Wherever a method is named below, the value is a machine-learned estimate of what it would give, not a calculation or measurement. Some random noise has been added.

What does estimated DFT-r2SCAN give for the relaxed separation work (lower of the values for leaving the impurity on the film or on the substrate) of an interface holding 0.33 ML of Cl between lanthanum (001) and Hf-ended strontium hafnate (101) (remark: not checked against measurements)? about 1.10 J/m2.
In estimated DFT-HSE06, the binding energy (positive if they attract) (between neutral defects) associated with the W_i–W_i center in rutile TiO2 is about -0.16 eV.
The estimated DFT-r2SCAN prediction for the segregation energy (best interface site versus semiconductor bulk, negative values favour pile-up) of a substitutional Be atom at an interface site in the palladium/germanium (001) stack (remark: an idealized interface) is -1.0 eV.
Entry for lanthanum aluminate (112̄0) covered first with 0.31 ML of H and then with iridium (001) (remark: not checked against measurements): estimated DFT-r2SCAN separation energy per unit area (after relaxation, impurity kept on the side that minimizes the energy) = 0.80 J/m2.
Evaluating the work of separation (relaxed, with the impurity staying on whichever surface gives the lower energy) for the tin (100)-on-Sc-ended scandium diboride (0001) interface carrying 1/2 ML of S (remark: not checked against measurements) with estimated DFT-r2SCAN gives 0.5 J/m2.
For the (Sb$_{F}$–As$_{F}$) defect complex in fluorite CaF$_2$, the estimated DFT-HSE06 binding energy (positive if they attract) (between neutral defects) is 3.11 eV.
Property: vacancy-dopant cluster binding energy (amount by which the neutral cluster lies below all its isolated neutral parts); system: a vacancy decorated with one As and one Se on adjacent substitutional sites in diamond-cubic Ge (Fd-3m); estimated DFT-HSE06 value: 3.75 eV.
The entry for a layer of bismuth (0001) on a substrate of platinum silicide (111) with 0.43 ML of Si sandwiched between them (remark: this method has passed no lab check, and failed one on pairs that react) records the estimated r²SCAN+rVV10 relaxed film-substrate work of separation as about 0.81 J/m2.
Density functional theory with estimated DFT-HSE06 puts the complex binding energy for neutral defects (energy released on pairing) for Au on Ge's site next to Ti on Ge's site in diamond-cubic Ge (Fd-3m) at about 0.8 eV.
The estimated DFT-HSE06 functional places the pair binding energy (positive = bound) for neutral defects for the V_Ga–S_P complex in zinc-blende gallium phosphide (#216) at 2.67 eV.
Modelling the W_Sn-Auᵢ associate in rutile stannic oxide (P4₂/mnm) with estimated DFT-HSE06, one finds that the binding energy of the complex (neutral pair from neutral constituents, positive if bound) is 0.5 eV.
Evaluating the segregation energy (dopant energy at the best interface site minus that inside the semiconductor) for the O interstitial at an interface site in the a-ScTaO₄/silicon (001) stack (remark: an idealized interface; a learned potential made the glass) with estimated DFT-r2SCAN gives -1.2 eV.
Within estimated DFT-HSE06, the association energy for neutral pair from neutral constituents (positive means attraction) for the As_Ge–Ba_Ge complex in zinc-blende Si0.5Ge0.5 (ordered alloy structure) comes to 1.41 eV.
Next is gold (111) on vanadium carbide (001) with 14.0 H atoms per square nanometre where the two meet (remark: this method has passed no lab check, and failed one on pairs that react), where estimated r²SCAN+rVV10 puts the relaxed adhesion energy (work per area to split the interface, minimized over which surface keeps the impurity) at 0.6 J/m2.
System: Sb substituting for Si placed at the NbAu₂-on-silicon (111) interface (remark: an idealized interface); functional: estimated DFT-r2SCAN; dopant segregation energy (best interface site relative to the semiconductor interior, negative if the interface is preferred): -0.9 eV.
Result for interstitial Mn placed at the zirconium monogermanide (FeB type)-on-germanium (110) interface (remark: an idealized interface), estimated DFT-r2SCAN level, interfacial segregation energy: -2.84 eV.
For Si (elemental silicon) containing the Li interstitial attached to a vacancy whose nearest neighbours include two Te (remark: all defects neutral), estimated DFT-HSE06 gives the stepwise interstitial binding energy as about 1.2 eV.
Note on a cobalt–bismuth defect pair (Co_Cu–Bi_Cu) in Cu2O (copper(I) oxide) (No. 224): pairing energy (neutral pair from neutral constituents, energy released on pairing) with estimated DFT-HSE06 is 1.9 eV.
